A fitted model's guesses for known or invented materials.

ML-r2SCAN+U+rVV10 predicts that NaPbCrCl6 in P-31c has a valence-band hole effective mass of 2.7 m_e.
ML-r2SCAN+rVV10 predicts that C13H11N3OsS in P-1, no. 2 has a valence-band hole effective mass of 10 m_e.
ML-DFT-r2SCAN predicts that MgGa2N2 in R-3m has a valence-band hole effective mass of 0.5 m_e.
ML-r2SCAN+U gives Fe3Se2O7F3 in P21/c a valence-band hole effective mass of 6 m_e.
ML-r2SCAN+rVV10 predicts that C12H10La2Te16 in P-1 has a valence-band hole effective mass of 0.7 m_e.
ML-DFT-r2SCAN predicts that Er4VBi4P7O32 in P-3m1 has a valence-band hole effective mass of 9 m_e.
ML-r2SCAN+rVV10 predicts that LaBi2SbTe6As2 in P1 has a valence-band hole effective mass of 0.5 m_e.
ML-r2SCAN+U predicts that ZnMnIn2O6 in R3, no. 146 has a valence-band hole effective mass of 3 m_e.
ML-r2SCAN+rVV10 predicts that Cs2Te2 in Pbam, no. 55 has a valence-band hole effective mass of 0.8 m_e.
ML-DFT-r2SCAN gives Be3Zn13Se14S2 in C2/m, no. 12 a valence-band hole effective mass of 0.8 m_e.
ML-DFT-r2SCAN predicts that In2Hf2O7 in C2/m has a valence-band hole effective mass of 2.8 m_e.
ML-DFT-r2SCAN predicts that InAlMoO6 in Pbcn, no. 60 has a valence-band hole effective mass of 3.0 m_e.
ML-r2SCAN+rVV10 predicts that B26H22Cl4O4 in P-1, no. 2 has a valence-band hole effective mass of 12 m_e.
ML-r2SCAN+U predicts that Ba2YCoO5 in P2_1, no. 4 has a valence-band hole effective mass of 16 m_e.
ML-DFT-r2SCAN predicts that Sr2ZrZn3F14 in Cmce has a valence-band hole effective mass of 6 m_e.
ML-r2SCAN+rVV10 gives Fr2CdU3S8 in R3m a valence-band hole effective mass of 8 m_e.